Estimated by a model fitted to DFT

Fm-3m K2Pt(111) on F-43m ScAuSn(110) was studied in ML-predicted r2SCAN+rVV10, where its ideal work of separation (W$_{sep}$) equals 1.3 J/m^2.
Within ML-predicted r2SCAN+rVV10, P63/mmc LiNbO2(0001) on R-3c InF3(01-12) is found to have an ideal work of separation (W$_{sep}$) of 1.1 J/m^2.
Within ML-predicted r2SCAN+rVV10, CoSi(100)/CuAu(101) is found to have an ideal work of separation (W$_{sep}$) of 2.8 J/m^2.
PdCoO$_{2}$(0001)/SrH$_{2}$(100) was studied in ML-predicted r2SCAN+rVV10 (remark: this method failed a lab check: work of separation), where its ideal work of separation (W$_{sep}$) equals 2.8 J/m^2.